{"compound": "interface of SrSn₀.₅Hf₀.₅O₃ with Na₀.₅K₀.₅TaO₃ (substrate: BiScO₃(001))", "method": "an ML model of a dielectric-dependent hybrid with spin–orbit coupling", "remark": "this method failed a lab check", "hole barrier from the first layer into the second [eV]": -0.5}